Output of a DFT surrogate for possibly hypothetical materials (not simulated directly):

orthorhombic La₄Yb₂Ga₂Ni₂Au (space group Pmn2₁) was studied in ML-r²SCAN, where its formation enthalpy equals -0.5 eV atom⁻¹. Within ML-r²SCAN, Gd2MoO6 (space group P212121) (remark: without LO-TO splitting) is found to have a highest phonon wavenumber at q = 0 (without LO–TO splitting) of 840 cm-1. amorphous Ba63Zr24Hf13 oxide was studied in ML-r²SCAN with HSE06's shift (remark: a learned potential made the glass; this method failed a lab check), where its estimated Tauc-plot optical bandgap equals 4.7 eV. Ni₂Ga₃ in contact with AlGaSb₂(001) was studied in ML-r²SCAN, where its interface energy per unit area equals 1.0 J/m². Within ML-r²SCAN+rVV10, the (101̄2) facet of trigonal CsScInSn₂O₄ (space group P3̄m1) is found to have a work function φ of 3.3 eV. Within ML-r²SCAN, Cr and W on each other's sites in WCr2B4 (space group Immm) (charge: 0) is found to have a total energy change on exchanging the positions of two nearby atoms of 0.5 eV. Within ML-r²SCAN+rVV10 with HSE06 band edges, the cubic Cs₂TeBr₆(100)/cubic BaTe(100) heterointerface is found to have a band offset VBM(Cs₂TeBr₆) − VBM(BaTe) of -1.5 eV. Within ML-RPBE, the (001) facet of monoclinic Ti₂As₂O₇ (space group C2) is found to have a RPBE-calculated adsorption energy E_ads for CH₃ of 1.4 eV.